A fitted model's guesses for materials that may not exist (not simulated directly):

Task: estimate the ML-r²SCAN result for La2AlCo2BPd9 in P1, #1.
Answer: Drude plasma frequency 2.38 eV

Q: What does ML-r²SCAN give for CaLi4Y3Se8 in R-3m, #166?
A: The Drude plasma frequency is 1.87 eV.

Task: estimate the ML-r²SCAN result for Tl12Al6Sc10La5 in P-1, #2.
Answer: Drude plasma frequency 1.49 eV

Q: What does ML-r²SCAN give for AgSr8N2 in C2/m, #12?
A: The Drude plasma frequency is 1.90 eV.